| Formula | Symmetry | Method | Intrinsic resistivity at 300 K [uOhm cm] |
|---|---|---|---|
| PmCd2Te | Cmcm | ML-r²SCAN | 47 |
| V2CSe2 | P-3m1 | ML-r²SCAN | 71 |
| AgPdSn | P-62m | ML-r²SCAN | 14.4 |
| Sc2Ti2PN3 | P63/mmc | ML-r²SCAN | 45.5 |
| Nb2FeSi2 | C2/m | ML-r²SCAN | 71 |
| TiZn7B8Mo8 | Cm | ML-r²SCAN | 42.0 |
| Ni3Ir2B2 | C2/m | ML-r²SCAN | 29.4 |
| BaSr3In12Au8 | Pmmm | ML-r²SCAN | 33.4 |
| Ba8Pt3Ag | R-3m | ML-PBEsol | 37.4 |
| SrCa4Rh | Immm | ML-PBEsol | 22.1 |
| PdCdSr | F-43m | ML-r²SCAN | 12.7 |
| Ho5Pt6Tl | Pm-3m | ML-r²SCAN | 21.4 |